Predictions of a model fitted to DFT for materials that may not exist

[ML-r2SCAN with HSE06 band edges] ScGa in contact with GaSb(110) (remark: this method failed a lab check): φBn = 0.2 eV